Estimates from a network trained on simulations for possibly hypothetical materials (not first-principles results):

1. Y3LiO in Imma, (130) surface: ML-DFT-r2SCAN specific surface energy 0.99 J/m²
2. Cd3SnO in Pm-3m, #221: ML-HSEsol predicted band gap 0.00 eV